Estimates, from a fitted model

# ML-estimated optical refractive index; ML-estimated Young's modulus [GPa]; ML-estimated thermal expansion coefficient [×10⁻⁶ K⁻¹]
thallous phosphate is 2.1, 24.1, 25.4
B₈Nd₂O₁₅ is 1.7, 171, 10.3
(NH4)2Cd2(HgO4)3 is 1.8, 31.3, 21.4
F₃KYb is 1.5, 65, 20.4
Fe2Ga4O9 is 2.1, 227, 8.8
InKO₈Si₃ is 1.6, 92, 8.0
Al₅I₃O₁₂ is 1.9, 127, 12.9
Rb₀.₉₅Cs₀.₀₅K₀.₉Cl₃ is 1.6, 13.7, 41.0
AlKO₄Ti is 1.7, 73, 10.5
HgS₄Zn₃ is 2.4, 75, 6.6
LiZn0.5Be0.5As (space group P4/nmm) is 3.2, 113, 16.2
Ga₅O₁₂Yb₃ is 1.9, 223, 7.4
CsF₄Sc is 1.5, 58, 15.8
Pb0.4Ti0.6O2 is 2.5, 203, 5.7
RbGaO2 is 1.7, 85, 13.9
CsP(HS2)2 (space group I-42d) is 1.9, 15.7, 27.3